Output of a DFT surrogate

Co2Si(100) [Pnma] on top of LaMg3(111) [Fm-3m] by ML-r2SCAN+rVV10 (remark: this method failed a lab check) => ideal work of separation 3.84 J/m^2
Ni4Ga3Ru (space group Pmmm, orthorhombic) by ML-r²SCAN => plasma energy 3.86 eV
Cd8Se7S (space group P-42m, tetragonal) by ML-HSE06 => predicted bandgap energy 1.59 eV
In0.75Al0.0625Ga0.1875P–InP heterointerface on a (001) InAs substrate by ML-HSE06 + spin-orbit coupling (remark: this method failed a lab check) => band offset CBM(InP) − CBM(In0.75Al0.0625Ga0.1875P) -0.06 eV
glassy Sc0.68Si0.32OxNy (N/(N+O) = 0.37) by an ML model of a learned potential => mass density (ρ) 3.58 g/cc
La3PS3 (space group Pnma, orthorhombic) by ML-r²SCAN (remark: without LO-TO splitting) => top zone-centre optical mode 333 cm^-1
amorphous C70H11N11Zr8 at 2.751 g/cm³ by ML-r2SCAN+rVV10 (remark: a learned potential made the glass) => formation energy relative to the pure elements 0.20 eV atom⁻¹
NaSr4ScS6(101) (space group I41/amd, tetragonal) by ML-r²SCAN => surface energy 0.58 J/m^2
Zr3Si2 on InGaP2(110) by ML-r²SCAN => interface energy per unit area 0.08 J/m^2
NaCdP (space group P4/nmm), (100) surface by ML-RPBE => DFT-RPBE adsorption energy E_ads of H 0.34 eV
Al2Cu2ZrO4S2 (space group P-1) by ML-r²SCAN => bulk modulus B_0 135 GPa
Ga2Mn2O7 (space group Fd-3m, cubic) by ML-r²SCAN => bulk modulus B_0 240 GPa
ML SnO/In(001) by ML-r2SCAN+rVV10 => rigid work of separation 0.34 J/m^2
Pt2Te3(0001) [R-3m] on top of ZrS3(001) [P21/m] by ML-r2SCAN+rVV10 (remark: this method failed a lab check) => ideal work of separation 0.30 J/m^2
glassy Sn0.63In0.19Ga0.18O1.815 by ML-r2SCAN with HSE06's shift (remark: a learned potential made the glass; this method failed a lab check) => predicted Tauc band gap 2.27 eV
amorphous Al55Si29Zr16 oxynitride with 10% N by ML-r2SCAN with HSE06's shift (remark: a learned potential made the glass; this method failed a lab check) => predicted Tauc band gap 4.93 eV
BiMnWO6 (space group Cc, monoclinic) by ML-r2SCAN+U => CBM effective mass 2.53 m_0
HfGeO4(010) (space group P2/c, monoclinic), from the bulk band edges by ML-r²SCAN => ionization potential (IP) 8.24 eV
In0.9375Ga0.0625As0.375P0.625–ZnSe0.6875Te0.3125 heterointerface on a (001) InP substrate by ML-HSE06 + spin-orbit coupling (remark: this method failed a lab check) => band offset CBM(ZnSe0.6875Te0.3125) − CBM(In0.9375Ga0.0625As0.375P0.625) 0.61 eV
Ni2CdSnS4(110) (space group I-42m, tetragonal) by an ML model of the study of adsorption in HSE06+D4 (starting from r2SCAN+rVV10's structures) => energy of adsorption of oxygen from D4-corrected HSE06 1.73 eV
CuGaSeS (space group Cc, monoclinic), point defect Mg(Ga) by ML-r2SCAN with HSE06 band edges (remark: further charges may be stable) => charge-state transition level (0/-) referenced to the VBM 0.04 eV
AcP5O14 (space group P1, triclinic) by ML-r²SCAN => effective mass of a hole (m*_h) 16.0 m_0
amorphous SiO2/HfO2 with an oxide layer of 75% Pa and 25% V by ML-r²SCAN (remark: a learned potential made the glass; this method failed a lab check; the HfO2 is largely crystalline) => V_t shift -0.258 V
Cs3Li4Ba4Mg4InF24 (space group P-43m) by ML-r²SCAN => rigidity modulus 33.4 GPa